These calculated values have been blurred a little, so none is exact

When the nearest-neighbour configuration of one In atom in place of a host Hf atom and substitutional Ta on the Hf site in monoclinic HfO2 (P21/c) is calculated with approximate HSE06, the reaction energy gain for In_Hf(-1) + Ta_Hf(-1) → In_Hf–Ta_Hf(-2) is -0.2 eV. We ran approximate HSE06 on a single O interstitial in the first coordination shell of substitutional W on the Hf site in HfZrO4 (Pc) (an ordered alloy) (remark: W_Hf–O_i(-5) may not be converged; some electrons of W_Hf–O_i(-5) may be the host's own; W_Hf–O_i(-6) may not be converged; some electrons of W_Hf–O_i(-6) may be the host's own) and found that its transition level for -5/-6 relative to the VBM is 4.85 eV. We ran approximate r2SCAN on hafnium migration by the interstitial mechanism in CaF2 (Fm-3m) (fluorite-type, charge +2, unpaired electrons: 2) and found that its energy barrier for diffusion (excluding formation) (in all three dimensions) is 2.48 eV. We ran approximate HSE06 on a Si_Al substitution paired with a zirconium atom occupying an aluminum site in α-Al2O3 (remark: some electrons of Si_Al–Zr_Al(-3) may be the host's own) and found that its -2/-3 thermodynamic level (from VBM) is 7.85 eV. We ran approximate HSE06 on B on Be's site next to B on Be's site in wurtzite BeO and found that its binding energy for all-neutral constituents is 2.36 eV. When the 1NN complex of N at a site normally held by C with O occupying one C site in 4H-SiC is calculated with approximate HSE06, the binding energy (positive if they attract) (N_C(+1) + O_C(0) → N_C–O_C(+1)) is -0.01 eV. When a nearest-neighbor pair of a F interstitial and Ga in place of one In atom in cubic In2O3 is calculated with approximate HSE06 (remark: Ga_In–F_i can rearrange into a lower defect; F_i can rearrange into a lower defect), the energy released by the reaction Ga_In(0) + F_i(-1) → Ga_In–F_i(-1) is -0.01 eV. We ran approximate HSE06 on one Zn atom in place of a host Ga atom adjacent to the Mn-on-Ga substitution in wurtzite GaN (P63mc) and found that its binding energy (positive if they attract) (between neutral defects) is 1.15 eV. We ran approximate HSE06 on the 1NN complex of interstitial H with the Pt-on-Si substitution in silicon and found that its 0/-1 level, VBM-referenced is 0.66 eV. We ran approximate HSE06 on S on O's site next to interstitial O in monoclinic Ga2O3 (remark: S_O–O_i(+4) can rearrange into a lower defect; S_O–O_i(+4) may not be converged; S_O–O_i(+2) has rearranged away from the named sites; the host may rearrange around S_O–O_i(+4)) and found that its thermodynamic +4/+2 level above the valence band is 0.16 eV. We ran approximate HSE06 on fluorine substituting for oxygen next to silicon replacing a hafnium atom in hafnon, HfSiO4 and found that its stabilization energy of the pair in F_O(+1) + Si_Hf(-1) → F_O–Si_Hf(0) is 1.99 eV. We ran approximate HSE06 on a nearest-neighbor pair of a V_Si vacancy and substitutional tin on the silicon sublattice in α-quartz SiO2 (remark: Sn_Si–v_Si(-2) can rearrange into a lower defect; Sn_Si–v_Si(-2) may not be converged; Sn_Si–v_Si can rearrange into a lower defect; the host may rearrange around v_Si(-2)) and found that its association energy for Sn_Si(0) + v_Si(-2) → Sn_Si–v_Si(-2) is 2.34 eV.